Within ML-r²SCAN+rVV10, monolayer GaSe on Cr(110) is found to have a rigid work of separation of 1.37 J m⁻².
ML SnS₂ on a Fe(110) electrode was studied in ML-r²SCAN+rVV10, where its rigid work of separation equals 5.84 J m⁻².
Within ML-r²SCAN+rVV10, ML ZrNCl on a 1T-TaSe₂ electrode is found to have a rigid work of separation of 0.24 J m⁻².
Within ML-r²SCAN+rVV10, ML HfSe₂ on an Ir(111) electrode is found to have a rigid work of separation of 1.15 J m⁻².